Q: What does ML-HSE give for K2CaTaAs3 (100) (space group Pnma) (from the bulk band edges)?
A: The ionization energy is 3.23 eV.

Q: What does ML-HSE give for the (010) surface of Cs3ScAs2S8 (space group C2/c) (from the bulk band edges)?
A: The ionization energy is 5.31 eV.

Task: estimate the ML-HSE result for Ba2ScGaTe5 (010) (space group Cmc21) (from the bulk band edges).
Answer: ionization energy 5.71 eV

Q: What does ML-HSE give for SrScZrN3 (111) (space group P21/m) (from the bulk band edges)?
A: The ionization energy is 3.43 eV.